# Surrogate-model predictions for possibly hypothetical materials (not simulated directly)

Within ML-r2SCAN+rVV10, a (010)-oriented surface of RbBaVSe4 (P21/m) is found to have a valence band maximum below the vacuum level of 5.5 eV.

amorphous Ir48Ge29Ag15Au8 oxide was studied in ML-r2SCAN+rVV10 (remark: a learned potential made the glass), where its density (d) equals 7.3 g/cm3.

The point defect F_Te in ordered CdTe0.25Se0.75 (R3m) was studied in ML-r2SCAN+rVV10 with HSE06 band edges (remark: further charges may be stable), where its (0/+) level relative to the valence band maximum equals 0.9 eV.

the a-SiO2/a-HfO2 interface with Ce–Nb oxide interlayer (cation ratio 50:50, total cation dose 3.6×10¹⁴ cm⁻²) was studied in ML-r2SCAN (remark: a learned potential made the glass; this method failed a lab check; the HfO2 is largely crystalline), where its Vt shift equals -0.44 V.

glassy silicon aluminum lanthanum tantalum oxide (Si0.39Al0.3La0.22Ta0.09O1.785) was studied in ML-r2SCAN (remark: a learned potential made the glass), where its energy of formation equals -3.2 eV atom⁻¹.

glassy Se-Ge-Si-As (36 at.% Ge, 8 at.% Si and 7 at.% As, balance Se) was studied in ML-HSE06 (remark: a learned potential made the glass), where its predicted Eg (without band tails) equals 1.9 eV.

a ZnMgSe (43.75% Zn)/magnesium sulfide heterostructure, (001) orientation, at the in-plane lattice constant of InP was studied in ML-HSE06 + spin-orbit coupling (remark: this method failed a lab check), where its valence band offset ΔEv (positive if lower in MgS) equals 1.0 eV.

Within ML-r2SCAN+rVV10, a (110)-oriented surface of CrIrTe (Amm2) is found to have a work function Φ of 4.5 eV.

Within ML-r2SCAN, Ta3Bi2 (I4/mmm) is found to have a predicted band-gap energy of 0.0 eV.

The point defect Nb_O in GeCrO4 (C2) (in the growth that favours it most) was studied in ML-r2SCAN with HSE06 band edges (remark: further charges may be stable), where its formation energy with the Fermi level at midgap equals 5.6 eV.

a Gd3Si5/zinc sulfide (001) stack was studied in ML-r2SCAN with HSE06 band edges (remark: this method failed a lab check; 4f levels left out), where its barrier height ΦBn equals 1.0 eV.

The (100) surface of Mg2GeSiP4 (I-4) was studied in an ML model of the study of adsorption in HSE06+D4 (starting from r2SCAN's structures), where its energy of adsorption of sulfur from D4-corrected HSE06 equals -1.7 eV.

Within ML-r2SCAN+U, Ca2SeGa2HSi4BO16 (P-1) is found to have an electron effective mass m* of 4 m0.

Fe2AlMoO6 (R3) was studied in ML-HSE06, where its enthalpy of formation equals -2.1 eV atom⁻¹.

Within ML-r2SCAN+rVV10, W(110) on YOF(0001) (rhombohedral oxyfluoride structure) (remark: this method failed a lab check) is found to have an ideal work of separation (W_sep) of 0.6 J m-2.

Within ML-r2SCAN+rVV10, Ag2Hg2SiO5 (R3) is found to have a predicted band-gap energy of 0.3 eV.